{"formula": "a-Al₂O₃ with a crystalline AlNiN₂ overlayer, interfacial oxygen 4.5 nm⁻²", "xc": "ML-r²SCAN", "remark": "a learned potential made the glass; this method failed a lab check", "EWF [eV]": 4.93}